Estimated by a model fitted to DFT

Within estimated HSE06, Al on Ga's site next to N on O's site in monoclinic Ga2O3 is found to have a complex binding energy, Al_Ga(0) + N_O(+1) → Al_Ga–N_O(+1) of -0.15 eV.
Within ML-HSE06, the nearest-neighbour configuration of an interstitial C atom and a vacancy on the Ge sublattice in germanium is found to have a stabilization energy of the pair in v_Ge(-1) + C_i(0) → v_Ge–C_i(-1) of 2.57 eV.
Within surrogate HSE06, a C atom at an interstitial site beside substitutional Na on the Hf sublattice in monoclinic HfO2 is found to have a binding energy (positive if they attract) (between neutral defects) of 7.51 eV.
Within ML-HSE06, N at a site normally held by O adjacent to In substituting for Sc in cubic Sc2O3 [Ia-3] is found to have a binding energy (positive if they attract) (between neutral defects) of 0.2 eV.
Within ML-HSE06, As on Hf's site next to Ta on Si's site in hafnon, HfSiO4 is found to have a binding energy when E_F lies at the valence band's top of 0.23 eV.
Within estimated HSE06, a single Lu atom replacing Al in the first coordination shell of a single S atom replacing N in wurtzite AlN is found to have an association energy for Lu_Al(0) + S_N(0) → Lu_Al–S_N(0) of 0.21 eV.
Within estimated HSE06, a single Ga atom replacing Si in the first coordination shell of Zr occupying one Si site in beta-Si3N4 is found to have a binding energy (attraction positive) for Ga_Si(-1) + Zr_Si(0) → Ga_Si–Zr_Si(-1) of -0.03 eV.
Ru on Si's site next to interstitial Co in 4H-SiC was studied in estimated HSE06, where its binding energy (positive if they attract) (Ru_Si(+2) + Co_i(+1) → Ru_Si–Co_i(+3)) equals -0.78 eV.
The O interstitial in the first coordination shell of a single Be atom replacing Al in α-Al2O3 was studied in estimated HSE06, where its binding energy of the pair in charge state +2 equals 1.21 eV.
The first-neighbour pair formed by a vacancy left by a missing O atom and a single As atom replacing O in cubic Y2O3 was studied in surrogate HSE06, where its association energy for As_O(-1) + v_O(+1) → As_O–v_O(0) equals 0.99 eV.
The Si_Zr-W_Zr complex in monoclinic ZrO2 [P21/c] was studied in ML-HSE06, where its complex binding energy for total charge +2 equals 0.68 eV.
Interstitial H as a nearest neighbour of N at an interstitial site in periclase (MgO) was studied in ML-predicted HSE06, where its pair binding energy for a Fermi level at the valence band's top equals -0.72 eV.